Surrogate-model predictions

surrogate r2SCAN+rVV10 gives the Pm-3m SrTiO3(100)/I-4 ZnGa2Se4(001) interface a work of separation W_sep of 1.22 J/m².
surrogate r2SCAN+rVV10 predicts that the Fm-3m PbS(100)/I4/mcm RbN3(112) interface has a work of separation W_sep of 0.27 J/m².
surrogate r2SCAN+rVV10 gives the P42/mnm TiO2(110)/P3m1 CuScS2(11-20) interface a work of separation W_sep of 1.22 J/m².
surrogate r2SCAN+rVV10 gives the I4/mmm K2MgH4(001)/Fm-3m BaS(100) interface a work of separation W_sep of 0.27 J/m².
surrogate r2SCAN+rVV10 predicts that the P6/mmm TiB2(10-12)/Fdd2 Ba3P4(110) interface (remark: this method failed a lab check: work of separation) has a work of separation W_sep of 2.33 J/m².
surrogate r2SCAN+rVV10 predicts that the P42/mnm MoO2(001)/F-43m NiMnSb(111) interface has a work of separation W_sep of 2.57 J/m².
surrogate r2SCAN+rVV10 gives the Pnma Ir3Si4(100)/P3121 GeO2(10-10) interface (remark: this method failed a lab check: work of separation) a work of separation W_sep of 2.8 J/m².
surrogate r2SCAN+rVV10 gives P6/mmm HfB2(11-20) on P43212 ZnP2(001) (remark: this method failed a lab check: work of separation) a work of separation W_sep of 1.97 J/m².
surrogate r2SCAN+rVV10 gives the Al(001)–Mo2C(101) interface (remark: this method has passed no lab check, and failed one on pairs that react) a work of separation W_sep of 3.74 J/m².
surrogate r2SCAN+rVV10 gives P4/mmm NbIr(101) on Pm-3m SmRh(100) a work of separation W_sep of 4.17 J/m².
surrogate r2SCAN+rVV10 predicts that the Imm2 Cu2SnTe3(010)/Pbcn CaB2O4(001) interface (remark: this method failed a lab check: work of separation) has a work of separation W_sep of 0.26 J/m².
surrogate r2SCAN+rVV10 gives the La(001)–tetragonal zirconia-structured ZrO2(001) interface (remark: this method failed a lab check: a work of adhesion's change between two substrates) a work of separation W_sep of 1.63 J/m².
surrogate r2SCAN+rVV10 gives I41/amd MoB(001) on P41212 TeO2(101) (remark: this method failed a lab check: work of separation) a work of separation W_sep of 1.2 J/m².
surrogate r2SCAN+rVV10 predicts that Pm-3m ZrIr3(111) on Fm-3m Al(111) has a work of separation W_sep of 4.99 J/m².
surrogate r2SCAN+rVV10 gives the Pnma Ni3B(010)/I41/a AgTcO4(101) interface (remark: this method failed a lab check: work of separation) a work of separation W_sep of 2.22 J/m².
surrogate r2SCAN+rVV10 predicts that the Fm-3m ScSe(100)/P43212 SiO2(001) interface (remark: this method failed a lab check: work of separation) has a work of separation W_sep of 2.42 J/m².
surrogate r2SCAN+rVV10 predicts that the Fm-3m LaBi(100)/P4/mmm TiAl(001) interface has a work of separation W_sep of 2.19 J/m².
surrogate r2SCAN+rVV10 predicts that the P63/mmc V2GaC(0001)/P41212 SiO2(001) interface (remark: this method failed a lab check: work of separation) has a work of separation W_sep of 2.88 J/m².
surrogate r2SCAN+rVV10 predicts that the I-42d CuGaS2(101)/I41/a CaZnF4(101) interface has a work of separation W_sep of 1.05 J/m².
surrogate r2SCAN+rVV10 predicts that the Fm-3m Pb(100)/P63/mcm Ti5Si3(10-10) interface has a work of separation W_sep of 2.13 J/m².
surrogate r2SCAN+rVV10 gives Pt3Sn(111) on Ta-ended TaN(0001) (ε-TaN structure) (remark: this method has passed no lab check, and failed one on pairs that react) a work of separation W_sep of 5.37 J/m².
surrogate r2SCAN+rVV10 gives the Fm-3m YB12(111)/Pnma MgB4(001) interface (remark: this method failed a lab check: work of separation) a work of separation W_sep of 3.93 J/m².
surrogate r2SCAN+rVV10 gives P63/mmc Ru(10-10) on R-3m Ca2PI(0001) (remark: this method failed a lab check: work of separation) a work of separation W_sep of 0.84 J/m².
surrogate r2SCAN+rVV10 predicts that P63/mmc Mg(10-11) on P21/c MoO2(10-1) has a work of separation W_sep of 2.37 J/m².